## BaAg2SiS4 (010) [I222]
ML-r2SCAN results
ionization energy: 5.3 eV